These calculated values have been blurred a little, so none is exact

monoclinic HfO2, Ta_Hf substitutional defect in the first coordination shell of substitutional Si on the Hf site | approximate HSE06 | reaction energy gain for Si_Hf(0) + Ta_Hf(+1) → Si_Hf–Ta_Hf(+1) 0.41 eV